Predictions of a model fitted to DFT for known or invented materials

At the ML-r²SCAN level, SrCaY8Al10 in Pmna shows an intrinsic resistivity at 300 K of 41 μΩ-cm.
According to ML-r2SCAN+rVV10, Pd(111) on a MgO(110) substrate (remark: this method failed a lab check) has an ideal work of separation of 2.0 J m-2.
At the ML-r²SCAN level, glassy Si0.4Y0.37Ti0.23O1.81 (remark: a learned potential made the glass) shows an E_form of -3.3 eV atom⁻¹.
According to ML-r2SCAN+rVV10 with HSE06 band edges, orthorhombic Ni2Ge(001)/orthorhombic Zn2SnO4(010) [spinel (110)] (remark: this method failed a lab check) has an n-type SBH of 0.5 eV.
At the ML-r²SCAN level, Zr in the Pt matrix (T = 600 K) shows an intergranular segregation free energy of -0.2 eV.
According to ML-HSE06+SOC, Ge/Si0.03125Ge0.96875 on InP(001) (remark: this method failed a lab check) has a CBO (Si0.03125Ge0.96875 − Ge) of 0.0 eV.
According to ML-HSE06+SOC, Hg0.25Cd0.6875Mg0.0625Te/Hg0.375Cd0.625S0.25Te0.75 on CdTe(001) (remark: this method failed a lab check) has a CBO (Hg0.375Cd0.625S0.25Te0.75 − Hg0.25Cd0.6875Mg0.0625Te) of -0.4 eV.
At the ML-r2SCAN+U level, Ba3Ta2GeO9 in P-3m1 shows an electron band mass of 1.3 m0.
According to ML-r²SCAN, amorphous Al70Mg22Zr8 oxide (remark: a learned potential made the glass) has a low-frequency dielectric constant of 10.
According to ML-r²SCAN, Cs3In4Bi4 in P21/c has an intrinsic resistivity at 300 K of 195 μΩ-cm.
At the ML-r2SCAN+rVV10 level, bilayer SiSb2Te4 (remark: this method failed a lab check) shows a W_sep of 0.33 J m-2.
According to ML-r2SCAN+rVV10, Mg3GeBr8 in R-3m has an electron band mass of 0.7 m0.
According to ML-r²SCAN, a neutral Sr vacancy in SrY3Si4 in Imm2 (Sr-rich) has a formation energy of 2.2 eV.
According to ML-r²SCAN, Sr3In9Ni2Pd in P1 has an intrinsic resistivity at 300 K of 33 μΩ-cm.
According to ML-r2SCAN+rVV10 with HSE06 band edges, tetragonal Y2BiO2(001)/hexagonal CdSe(11-20) (remark: this method failed a lab check) has an n-type SBH of -0.4 eV.
According to ML-r2SCAN+rVV10, Sc2Te3CS2 in Pm has a low-frequency dielectric constant of 16.
According to ML-r²SCAN, Ca3Zn9Ga2Sn4 in P3m1 has a plasma energy of 3.3 eV.
At the ML-r²SCAN level, Ti4NiPd in P4/mmm shows a plasma energy of 3.8 eV.
According to ML-r2SCAN with hybrid band edges, the a-Al0.8Si0.2O1.6/InP insulator-semiconductor interface (remark: a learned potential made the glass; this method failed a lab check) has a CBO (Al0.8Si0.2O1.6 − InP) of 3.2 eV.
At the ML-r2SCAN+rVV10 level, Cs12In5AsSe12 in P1 shows a shear modulus of elasticity of 6 GPa.
At the ML-r2SCAN+rVV10 level, SrSnF4 in P4/nmm shows a bulk modulus B of 41 GPa.
According to ML-r2SCAN+rVV10, double-layer TaCoTe4 (remark: this method failed a lab check) has a W_sep of 0.36 J m-2.
At the ML-r²SCAN level, the (211) facet of ZrCd3 in Pm-3m shows a vacuum work function of 3.9 eV.
At the ML-HSE06 level, ThIr2As in P21/c shows a predicted bandgap of 0.0 eV.
According to ML-r²SCAN, crystalline PtRu deposited on a-HfO2, with 4.5 interfacial O atoms per nm² (remark: a learned potential made the glass; this method failed a lab check) has an effective work function (EWF) of 5.6 eV.
At the ML-RPBE level, the (11-23) facet of HfZr4C4 in P63/mmc shows a RPBE-calculated adsorption energy E_ads for OH of -2.4 eV.
At the ML-r2SCAN+U level, Cr2Ti5O13 in P-1 shows an effective mass of holes of 14 m0.
According to ML-r²SCAN, Co2ScSi in Pmmn has a bulk modulus B of 142 GPa.
According to ML-r²SCAN, CaYAu2Al in Imm2 has a shear modulus of elasticity of 25 GPa.
According to ML-HSE06+SOC, Ga0.4375Al0.5625N/Al0.6875In0.3125N on AlN(0001) (remark: this method failed a lab check) has a CBO (In0.3125Al0.6875N − Al0.5625Ga0.4375N) of -1.0 eV.
At the ML-r2SCAN+D3 level, glassy Si0.14As0.46S0.4 (remark: a learned potential made the glass) shows an E_form of -0.2 eV atom⁻¹.
According to ML-r2SCAN with HSE06's shift, amorphous As27P10Te56Se7 (remark: a learned potential made the glass; this method failed a lab check) has a predicted optical band gap (Tauc) of 0.7 eV.